Learned estimates of DFT results for known or invented materials:

When amorphous Al39Zn26Sb20Ga15 oxide is calculated with ML-r²SCAN+rVV10 (remark: a learned potential made the glass), the formation energy is -2.28 eV/atom.